Surrogate-model predictions

LaPt₂(100) [Fd3̄m] deposited on PtSb(101̄0) [P6₃/mmc]; ML-r²SCAN+rVV10; work of separation: 2.48 J/m²